Crystal, Space group, System, Functional, Remark, Result
TiMnPAu, "P4/mmm, tetragonal", "neutral V(P) center, P-rich chemical potentials", ML-DFT (r2SCAN), -, E_form 2.4 eV
Co(0001)/wurtzite-type AlN(10−10), -, -, ML-r2SCAN+rVV10, this method failed a lab check, work of interfacial separation per unit area 2.4 J m⁻²